Surrogate-model predictions

Task: estimate the ML-estimated r2SCAN+rVV10 result for a ZrRu (110) (Pm-3m)/BaAg2 (112) (Imma) junction.
Answer: work of separation 2.05 J/m²